These calculated values have been blurred a little, so none is exact

According to approximate hybrid DFT (HSE06), Al on Ga's site next to C on N's site in wurtzite GaN in P63mc has a pairing energy (positive means attraction) for Al_Ga^{×} + C_N^{×} → (Al_Ga–C_N)^{×} of 0 eV.

According to approximate hybrid DFT (HSE06), a Sn_In-V_Ga pair in indium gallium zinc oxide (InGaZnO4) in P2/m (long-range-ordered alloy) (remark: the host may rearrange around Sn_In–v_Ga(+1)) has a trap depth Ec − Et (-1/+1) of 1.24 eV.

According to approximate hybrid DFT (HSE06), Ga migration by the interstitial mechanism in C in Fd-3m (diamond-cubic, charge +1) has a migration energy along [0 1 1] of 3.66 eV.

At the approximate hybrid DFT (HSE06) level, a Ge_Al-Ti_Al pair in corundum (aluminum(III) oxide) shows a pairing energy (positive means attraction) for Ge_Al′ + Ti_Al^{×} → (Ge_Al–Ti_Al)′ of 0.6 eV.

At the approximate DFT (r2SCAN) level, migration of the In interstitial in gallium monophosphide (GaP) (singly positive) shows a 3D migration barrier of 1.57 eV.

According to approximate hybrid DFT (HSE06), a Sb_Si-Se_Si pair in elemental silicon (Si) has a pairing energy (positive means attraction) for neutral pair from neutral constituents of 0.5 eV.

According to approximate hybrid DFT (HSE06), a W_Hf-O_i pair in hafnium zirconate (HfZrO4) in Pc (long-range-ordered alloy) (remark: W_Hf–O_i(-6) may not be converged; some electrons of W_Hf–O_i(-6) may be the host's own; some electrons of W_Hf(-4) may be the host's own) has a pairing energy (positive means attraction) for W_Hf′′′′ + O_i′′ → (W_Hf–O_i)′′′′′′ of 0.32 eV.

According to approximate hybrid DFT (HSE06), a S_O-N_i pair in monoclinic hafnium(IV) oxide in P2_1/c (remark: S_O–N_i(+3) can rearrange into a lower defect; S_O–N_i(+1) can rearrange into a lower defect; S_O–N_i can rearrange into a lower defect; a level of S_O–N_i may be missing) has a trap level Et − Ev (+1/+3) of 2.14 eV.

According to approximate hybrid DFT (HSE06), a Be_Si-F_i pair in 4H-carborundum in P6_3mc (remark: Be_Si–F_i can rearrange into a lower defect) has a trap level Et − Ev (-3/-1) of 2.54 eV.

According to approximate DFT (r2SCAN), Pt migration by the interstitial mechanism in BN in P63/mmc (hexagonal, charge 0) has an energy barrier for migration within the (0 0 1) plane of 0.12 eV.

According to approximate hybrid DFT (HSE06), a B_Ga-Cu_Ga pair in gallium monoarsenide (GaAs) has a trap level Et − Ev (-2/-1) of 0.53 eV.

According to approximate DFT (r2SCAN), Al-vacancy-assisted migration of Al-site Zr in aluminium nitride (AlN) (doubly negative) has a 3D migration barrier of 3.27 eV.

At the approximate DFT (r2SCAN) level, migration of the P interstitial in zinc monoselenide (ZnSe) (singly positive) shows a 3D migration barrier of 0.88 eV.

According to approximate hybrid DFT (HSE06), a V_Al-H_i pair in aluminium arsenide (AlAs) (remark: v_Al–H_i can rearrange into a lower defect; v_Al can rearrange into a lower defect) has a pairing energy (positive means attraction) for V_Al^{×} + H_i^{•} → (V_Al–H_i)^{•} of 1.21 eV.

According to approximate hybrid DFT (HSE06), a Ge_Y-V_Y pair in C-type yttrium sesquioxide (remark: Ge_Y–v_Y(-4) may not be converged) has a pairing energy (positive means attraction) for Ge_Y′ + V_Y′′′ → (Ge_Y–V_Y)′′′′ of -0.58 eV.

At the approximate hybrid DFT (HSE06) level, a N_O-V_La pair in rhombohedral perovskite lanthanum aluminium oxide shows a trap level Et − Ev (+2/+3) of 0.82 eV.

According to approximate hybrid DFT (HSE06), a C_O-Y_Zr pair in monoclinic zirconium(IV) oxide in P2_1/c has a trap level Et − Ev (+2/+3) of 3.18 eV.

According to approximate hybrid DFT (HSE06), a B_Si-Hf_Si pair in alpha-quartz silicon(IV) oxide has a pairing energy (positive means attraction) for neutral pair from neutral constituents of 0.36 eV.

At the approximate hybrid DFT (HSE06) level, an O_P-P_In pair in indium monophosphide (InP) shows a trap level Et − Ev (+1/+3) of 0.28 eV.

At the approximate DFT (r2SCAN) level, Zr migration by the interstitial mechanism in ZnTe in F-43m (zinc-blende, charge +1, unpaired electrons: 3) (remark: The search reached its limit of time before it had tried every likely hop, so a lower path is likelier than usual; If the spin changes on the way, to 1 unpaired electrons, the barrier in r2SCAN could be as low as 1.38 eV) shows a 3D migration barrier of 1.6 eV.

At the approximate DFT (r2SCAN) level, migration of the Pt interstitial in bulk 2H-moly disulfide in P6_3/mmc (net charge 0) (remark: r2SCAN's barrier changed by -0.10 eV from the smaller supercell to the larger, so it may not be converged in the cell's size) shows an energy barrier for migration within the (0 0 1) plane of 1.19 eV.

At the approximate hybrid DFT (HSE06) level, a Ga_In-F_i pair in bixbyite diindium trioxide (remark: Ga_In–F_i can rearrange into a lower defect; F_i can rearrange into a lower defect) shows a pairing energy (positive means attraction) for EF at midgap of 0.22 eV.

According to approximate hybrid DFT (HSE06), a P_Si-Si_N pair in β-trisilicon tetranitride in P6_3/m (remark: P_Si–Si_N(+2) can rearrange into a lower defect; the host may rearrange around P_Si–Si_N(+2); P_Si–Si_N(0) can rearrange into a lower defect; P_Si–Si_N can rearrange into a lower defect) has a trap level Et − Ev (0/+2) of 1.88 eV.

At the approximate DFT (r2SCAN) level, Ag-vacancy-assisted migration of Ag-site Co in metallic silver (Ag) shows a 3D migration barrier of 0.69 eV.